Si₃Au₂S₇ in I4̄, #82 by ML-DFT (r2SCAN) → enthalpy of formation -0.48 eV/atom
Sr₃In₂GeGa in Imm2, #44 by ML-DFT (r2SCAN) → enthalpy of formation -0.61 eV/atom
Lu₃Ga₈Sb₇Os₃Pt₁₄ in P3, #143 by ML-DFT (r2SCAN) → enthalpy of formation -0.65 eV/atom
RbLiCdTe2 in I-4m2 by ML-DFT (r2SCAN) → enthalpy of formation -1.03 eV/atom